ML-DFT-r2SCAN gives the ZrVSi–GaP(001) interface an interface energy of -0.10 J/m². ML-DFT-HSE06 gives LiYMo2O8 (space group P-1) an estimated band gap of 4.75 eV. an ML model of a dielectric-dependent hybrid + SOC predicts that the SrHfO3/KTa0.75Sb0.25O3 interface, pseudomorphic on PrScO3(001) (remark: this method failed a lab check) has a hole barrier from the first layer into the second of -0.13 eV. ML-r2SCAN+rVV10 predicts that the zinc manganese aluminum selenide ZnMnAl4Se8 (space group P-4) has a hole mass of 4.0 m_e. ML-DFT-HSE06 predicts that Br on Se's site in CsTeSe3 (space group P21/c) (remark: further charges may be stable) has a transition level above valence band (+1/0) of 0.42 eV. ML-r2SCAN, quasi-harmonic to first order predicts that SrB2N14 (space group C2/m) has a mean linear thermal expansion at 300 K by r2SCAN of 30.4 10⁻⁶/K. ML-r2SCAN+rVV10 predicts that the lithium uranium bromide Li2UBr6 (space group P-31c) has a hole mass of 13.8 m_e. an ML model of a dielectric-dependent hybrid + SOC gives Ba0.5Pb0.5Hf0.25Ti0.75O3/K0.5Na0.5NbO3 on SrHf0.5Ti0.5O3(001) (remark: this method failed a lab check) an electron barrier from the first layer into the second of -0.30 eV. ML-r2SCAN+U gives Na2Ge2O5 (sodium digermanate) (space group C222) an estimated band gap of 3.66 eV. ML-DFT-r2SCAN predicts that the Ca-Ga compound Ca5Ga2 (space group Fd-3m) has a bulk modulus of 28.8 GPa. ML-DFT-r2SCAN gives the Ti-Zn-Cu compound Ti2ZnCu (space group P4/mmm) a plasma frequency of 4.42 eV. ML-r2SCAN+rVV10 gives the gadolinium gallium oxide Gd3GaO6 (space group Ia-3) a bulk modulus of 148 GPa. ML-DFT-r2SCAN predicts that a (10-13)-oriented surface of tungsten ruthenium nitride W2RuN (space group P-6m2) has a surface energy of 3.25 J/m2. ML-DFT-HSE06 predicts that N_{Te} in VTe2 (vanadium(IV) telluride) (space group P63/mmc) (remark: further charges may be stable) has a transition level above valence band (0/-1) of 0.24 eV. ML-DFT-r2SCAN gives V_{Ga}^× in Mg-Ga-Bi compound Mg5Ga2Bi (space group I4/mcm) (Ga-rich) a formation energy of 0.67 eV. ML-DFT-r2SCAN predicts that Ti6GaNi2Pd2Au9 (space group Cm) has a shear modulus of 47.6 GPa.